Machine-learning estimates, not calculations

Q: What does ML-estimated r2SCAN+rVV10 give for the MgPd(110) [Pm-3m]/LiO(10-12) [P6_3/mmc] interface (remark: this method failed a lab check: work of separation)?
A: The ideal work of separation is 3.64 J/m^2.

Task: estimate the ML-estimated r2SCAN+rVV10 result for the ZrW2(111) [Fd-3m]/Si2N2O(100) [Cmc2_1] interface (remark: this method failed a lab check: work of separation).
Answer: ideal work of separation 3.92 J/m^2

Task: estimate the ML-estimated r2SCAN+rVV10 result for MoN(10−11) covered by Ca(111) (remark: this method has passed no lab check, and failed one on pairs that react).
Answer: ideal work of separation 2.66 J/m^2

Q: What does ML-estimated r2SCAN+rVV10 give for the ZrTe(10-10) [P-6m2]/Tl2PtCl6(110) [Fm-3m] interface (remark: this method failed a lab check: work of separation)?
A: The ideal work of separation is 0.24 J/m^2.

Q: What does ML-estimated r2SCAN+rVV10 give for the LaH2(111) [Fm-3m]/LiPd(10-11) [P-6m2] interface?
A: The ideal work of separation is 1.67 J/m^2.

Q: What does ML-estimated r2SCAN+rVV10 give for the Pm(0001) [P6_3/mmc]/ScSi(001) [Cmcm] interface?
A: The ideal work of separation is 2.21 J/m^2.

Task: estimate the ML-estimated r2SCAN+rVV10 result for the NbN(10-10) [P-6m2]/NdPt2(111) [Fd-3m] interface.
Answer: ideal work of separation 2.43 J/m^2

Q: What does ML-estimated r2SCAN+rVV10 give for the HfTe2(0001) [P-3m1]/Nb21S8(110) [I4/m] interface?
A: The ideal work of separation is 1.6 J/m^2.

Task: estimate the ML-estimated r2SCAN+rVV10 result for the Cr3C2(001) [Pnma]/MgB4(001) [Pnma] interface (remark: this method failed a lab check: work of separation).
Answer: ideal work of separation 4.85 J/m^2

Q: What does ML-estimated r2SCAN+rVV10 give for the PrCd(110) [Pm-3m]/AlInN2(110) [Pmc2_1] [wurtzite (10-10)] interface (remark: this method failed a lab check: work of separation)?
A: The ideal work of separation is 2.44 J/m^2.

Q: What does ML-estimated r2SCAN+rVV10 give for I-42d CdSnAs2(100) on F-43m AlSb(100)?
A: The ideal work of separation is 1.54 J/m^2.

Q: What does ML-estimated r2SCAN+rVV10 give for the IrGe4(10-10) [P3_121]/Nb2C(201) [Pnma] interface?
A: The ideal work of separation is 3.57 J/m^2.